a-W-Mo (23 at.% Mo, balance W)
functional: ML-r²SCAN
remark: a learned potential made the glass
mass density ρ_m: 16.27 g/cm3

non-crystalline HfLaSrON (20.4 at.% Hf, 17.1 at.% La, 3.3 at.% Sr, 37.9 at.% O and 21.3 at.% N)
functional: ML-r2SCAN+rVV10
remark: a learned potential made the glass
mass density ρ_m: 7.65 g/cm3

non-crystalline S-Ta-Se (36 at.% Ta and 28 at.% Se, balance S)
functional: ML-r2SCAN+rVV10
remark: a learned potential made the glass
mass density ρ_m: 7.84 g/cm3

non-crystalline silicon phosphorus oxide (P/(Si+P) = 0.45)
functional: ML-r2SCAN+rVV10
remark: a learned potential made the glass
mass density ρ_m: 2.37 g/cm3